1. AlGaN$_2$ (0001)–YGa$_6$ interface: ML-DFT (r2SCAN) specific interfacial energy 1.01 J m-2